Estimates from a network trained on simulations for known or invented materials (not calculations):

ML-r2SCAN run on CrCeN2 in R-3m finished: direction-averaged coefficient of linear thermal expansion (CLTE) at room temperature = 7.5 10⁻⁶/K
ML-r2SCAN run on Ga15InAs16 in P3m1 finished: estimated band gap = 0.80 eV
ML-r2SCAN run on AgAsOSe in P21 finished: r2SCAN electronic dielectric constant = 6.44
ML-r2SCAN+rVV10 run on BL TeBi2S4 (remark: this method failed a lab check) finished: energy per unit area required to separate the layers = 0.350 J/m2